# Learned estimates of DFT results (not simulated directly)

| compound | space group | case | theory | remark | result |
|---|---|---|---|---|---|
| Nd₂OBr₂(112) | I4/mmm, no. 139 | - | ML-r2SCAN+rVV10 | - | electron work function 2.70 eV |
| VNi2 on Ga2AsP(001) | - | - | ML-DFT (r2SCAN) | - | interfacial energy per unit area (γ_int) 0.74 J m⁻² |
| In₂AsP(110) covered by NbCr₂ | - | - | ML-DFT (r2SCAN) | - | interfacial energy per unit area (γ_int) 0.47 J m⁻² |
| Bi₃Ba/HfO₂ interface, interfacial oxygen 2 nm⁻² | - | - | ML-DFT (r2SCAN) | a learned potential made the glass | unrelaxed interfacial separation energy per unit area 2.03 J m⁻² |
| Gd₃MnCo₉Si₈ | P2₁/m, no. 11 | - | ML-DFT (r2SCAN) | - | predicted bandgap 0.00 eV |
| Ni₁₅P₂(10-11) | R-3, no. 148 | - | ML-r2SCAN+rVV10 | - | surface formation energy 2.45 J m⁻² |
| Cmce KO(010) on Fm-3m PbSe(100) | - | - | ML-r2SCAN+rVV10 with HSE06 band edges | - | hole barrier from the film into the substrate -0.54 eV |
| Ba5ScS6 | C2/m | - | ML-r2SCAN+rVV10 | - | bulk modulus 52 GPa |
| In₀.₅₆₂₅Al₀.₀₆₂₅Ga₀.₃₇₅As/AlAs₀.₃₇₅Sb₀.₆₂₅ interface, (001) orientation, at the in-plane lattice constant of InP | - | - | ML-HSE06+SOC | this method failed a lab check | electron barrier from the first layer into the second layer 0.87 eV |
| largely disordered IrSc on amorphous SiO2 | - | - | ML-DFT (r2SCAN) | a learned potential made the glass; this method failed a lab check | effective work function 3.48 eV |
| TiLiRuB | Pmmm, no. 47 | - | ML-DFT (r2SCAN) | - | E_f -0.41 eV/atom |
| 1L BiOBr in contact with Rh(110) | - | - | ML-r2SCAN+rVV10 | - | unrelaxed separation energy per unit area 0.84 J m⁻² |
| Ag₂BeGeS₄ | P4₂/m, no. 84 | - | ML-DFT (r2SCAN) | - | E_f -0.47 eV/atom |
| Cs3YBi2 | Ibam | - | ML-DFT (r2SCAN) | - | static k value 11.7 |
| Sc3Ta5Mo2Ir3Ru3 | Cmmm | - | ML-DFT (r2SCAN) | - | predicted bandgap 0.00 eV |
| Ti | P6₃/mmc, no. 194 | Se at infinite dilution | ML-DFT (r2SCAN) | - | enthalpy of solution from the pure element -1.10 eV |
| CaAg2GeTe4 | I-42m | - | ML-r2SCAN+rVV10 | - | bulk modulus 37.7 GPa |
| P21212 Pd7Se4(010) on Fm-3m LiCl(100), fit 2 | - | - | ML-r2SCAN+rVV10 with HSE06 band edges | this method failed a lab check | electron Schottky barrier 4.12 eV |
| crystalline Pt₃Nb/SiO₂ interface | - | - | ML-DFT (r2SCAN) | a learned potential made the glass; this method failed a lab check | effective work function 4.80 eV |
| MgHg₃S₄(100) | P-43m, no. 215 | from the bulk band edges | ML-DFT (r2SCAN) | - | ionization energy 5.92 eV |
| Ag₁₂Mo₂WO₁₅ | Cmc2₁, no. 36 | Oᵢ | ML-hybrid DFT (HSE06) | further charges may be stable | (1+/0) level relative to the valence band maximum 0.37 eV |
| 1L GaS in contact with Sc(0001) | - | - | ML-r2SCAN+rVV10 | - | unrelaxed separation energy per unit area 5.98 J m⁻² |
| NiSi3 on amorphous SiO2 | - | - | ML-DFT (r2SCAN) | a learned potential made the glass; this method failed a lab check | effective work function 4.25 eV |
| MgSnGe | Pnma | - | ML-DFT (r2SCAN) | - | resistivity ρ at 300 K 43.7 uOhm cm |
| Se₇₀Sb₃₀ glass | - | - | an ML model of a learned potential | - | density ρ 5.10 g/cm^3 |
| Cu₆SnGe | Pmm2, no. 25 | paired Sn-on-Cu and Cu-on-Sn antisites, charge: 0 | ML-DFT (r2SCAN) | - | close anti-site pair energy 0.89 eV |
| CsAcTe₂ | P-1, no. 2 | - | ML-r2SCAN+rVV10 and PBEsol+U | - | static k value 11.8 |
| Pd5Sn | Cmme | (023) surface | ML-RPBE | - | RPBE ΔE_ads(*H) -0.41 eV |
| 1L WS₂ in contact with Mg(10-10) | - | - | ML-r2SCAN+rVV10 with HSE06 band edges | this method failed a lab check | electron Schottky barrier 0.39 eV |
| BaIr₂Y₂(10-3) | P2₁/m, no. 11 | - | ML-r2SCAN+rVV10 | - | surface formation energy 0.95 J m⁻² |
| CrOCl₄(10-1) | Pm, no. 6 | - | ML-DFT (r2SCAN) | - | ionization energy 8.08 eV |
| La₂Ge₈Bi₃Pd₅O₁₂ | P4/mmm, no. 123 | - | ML-DFT (r2SCAN) | - | E_f -1.46 eV/atom |